The numbers that follow are not calculations or measurements: all are machine-learned estimates of what the specified method would give. Some random noise has been added.

The entry for the Ru_i defect immediately neighbouring the Ga_Ge substitutional defect in Ge records the surrogate HSE06 binding energy (drop in energy from two distant neutral defects to one neutral pair) as about 1.2 eV.
The surrogate HSE06 functional places the pair binding energy (neutral charge states, negative if unbound) for silicon containing F substituting for Si and the Fe_i defect as nearest neighbours at 2.8 eV.
The surrogate r2SCAN prediction for the work of separation of WSi-ended W5Si3-type W5Si3(110) covered first with a sheet density of 1.3e15 F atoms per cm² and then with Al3Sc(111) (remark: not checked against measurements) is 0.6 J/m2.
The surrogate HSE06 value of the trap binding energy (last interstitial only, all species neutral, positive if trapped) for a complex of one vacancy and three In on adjoining lattice sites in Ge after capturing the Ti interstitial is 2.0 eV.
In surrogate r2SCAN, the segregation energy (dopant energy at the best interface site minus that inside the semiconductor) associated with the H interstitial at the junction of ZrW2 (relaxed from COD 1540828) and Si(001) (remark: an idealized interface) is about -1.61 eV.
We report the surrogate r2SCAN+rVV10 work of adhesion (energy per area to part the interface into relaxed surfaces, leaving the impurity where the energy is lower) for W(110) bonded to orthorhombic perovskite-type CaZrO3(001) with 3.3 F atoms per square nanometre in between (remark: this method failed a lab check: a work of adhesion's change between two substrates) as 2.2 J/m².
For reference, the surrogate r2SCAN work of separation (relaxed, with the impurity staying on whichever surface gives the lower energy) for ZrN(001) (rock salt structure) covered first with Zr at a coverage of 2/3 ML and then with Ta(110) (remark: not checked against measurements) is 2.6 J/m2.
The work of separation (relaxed, with the impurity staying on whichever surface gives the lower energy) that surrogate r2SCAN+rVV10 assigns to Hf-ended orthorhombic perovskite-type SrHfO3(101) coated with RuAl(110), with Cr at an areal density of 9.0 nm^-2 at the boundary (remark: this method failed a lab check: a work of adhesion's change between two substrates) is about 2.0 J/m2.
For the interface segregation energy (lowest-energy interface site minus semiconductor bulk site) of the Sb-on-Si substitution at the junction of ErSb (rock salt) and SiGe(110) (remark: an idealized interface), surrogate r2SCAN yields about -2.03 eV.
The surrogate HSE06 prediction for the binding energy of the added interstitial of the complex formed when a single Mo interstitial joins a single B3V defect in silicon (remark: all defects neutral) is about 3.56 eV.
The surrogate HSE06 prediction for the sequential binding energy (energy with which the preformed neutral cluster holds one further neutral interstitial) of the defect in silicon made by adding the Zr_i defect to a complex of one vacancy and two Te on adjoining lattice sites is 2.3 eV.
The surrogate r2SCAN prediction for the work of separation (relaxed, with the impurity staying on whichever surface gives the lower energy) of Pt(001) on Pd2Si(11-21) (Fe2P structure) with an amount of Cl equivalent to 0.57 ML trapped beneath the film (remark: not checked against measurements) is 0.4 J/m2.
For one H atom in an interstitial position located at the Si(110)/TaV2 (relaxed from COD 1527465) boundary (remark: an idealized interface), we find the surrogate r2SCAN dopant segregation energy to be about -1.5 eV.
The surrogate r2SCAN dopant segregation energy for substitutional S sitting between the PtGe2 film and the Si(110) surface (remark: an idealized interface) is -2.3 eV.
Estimated work of adhesion (energy per area to part the interface into relaxed surfaces, leaving the impurity where the energy is lower) for TiN(001) deposited over Si at 3.6 atoms per nm² on pseudobrookite-type Ta3N5(110) (remark: not checked against measurements) (surrogate r2SCAN): about 0.2 J/m2.
Surrogate r2SCAN predicts the dopant segregation energy (best interface site relative to the semiconductor interior, negative if the interface is preferred) for the amorphous Al0.7Ca0.3O1.35/SiGe3(001) heterointerface hosting one S atom in place of a host Si atom (remark: an idealized interface; a learned potential made the glass) to be -2.5 eV.
